# Properties predicted by machine learning for known or invented materials (not simulated directly)

1. SrYb2O4 [Pmmn]: ML-r2SCAN hole effective mass along c 5 m0
2. Mo$_{3}$O$_{2}$S$_{4}$ [P$\bar{6}$m2]: ML-r2SCAN+rVV10 hole effective mass along c 5 m0
3. Y$_{2}$CdCuTeN$_{2}$O$_{12}$ [R$\bar{3}$]: ML-r2SCAN+U hole effective mass along c 13 m0
4. Ca$_{2}$HfO$_{4}$ [Fddd]: ML-r2SCAN hole effective mass along c 2.5 m0